Provenance: each value below was estimated by a machine-learned model emulating the named method, and none was calculated or measured. Some random noise has been added.

The entry for a single Be atom replacing Sn adjacent to one Ru atom in an interstitial position in SnO2 (P42/mnm) records the ML-estimated HSE06 binding energy (separated minus paired, all defects neutral) as 5.3 eV.
Note that the ML-estimated HSE06 association energy (energy released on pairing, with all species neutral) for the first-neighbour pair formed by a single Zr interstitial and an extra W atom between lattice sites in BeO (P63mc) is 0.0 eV.
In the ML-estimated r2SCAN description of the Nb(110)/Ti-ended 211 MAX-type Ti2AlN(0001) interface with S impurities at 3.9e14 cm⁻² (remark: not checked against measurements), the relaxed work of adhesion is about 2.8 J/m².
Method: ML-estimated r2SCAN+rVV10; property: interfacial work of separation; structure: the Au(111)/Nb-ended NbB2(0001) (aluminium diboride structure) interface with C impurities at 1.3e15 cm⁻² (remark: this method has passed no lab check, and failed one on pairs that react); value: 1.3 J/m².
What does ML-estimated HSE06 give for the defect-pair binding energy (all species neutral, positive for attraction) of an extra Ta atom between lattice sites next to one Li atom in an interstitial position in LaAlO3 (R-3c)? 0.8 eV.
For the pair binding energy for S at a site normally held by O paired with Mg substituting for Hf at nearest-neighbour distance in HfO2 (P21/c) (remark: all defects neutral), the ML-estimated HSE06 value is 1.6 eV.
Entry for a defect pair in Si with Ca at a site normally held by Si next to one Na atom in an interstitial position: ML-estimated HSE06 pair stabilization energy (energy saved by combining two neutral defects into a neutral complex) = 2.2 eV.
Q: What is the ML-estimated r2SCAN interface segregation energy (lowest-energy interface site minus semiconductor bulk site) for interstitial Al at the interface that Ge(001) forms with LaS (remark: an idealized interface)? A: -1.9 eV.
Property: work of separation (relaxed separated slabs minus the joined interface, per unit area, with the impurity on its preferred side); system: Cu(001) deposited over 1.1e15 F atoms per square centimetre on ζ-Fe2N-type V2C(111) (remark: not checked against measurements); ML-estimated r2SCAN value: 0.2 J/m2.
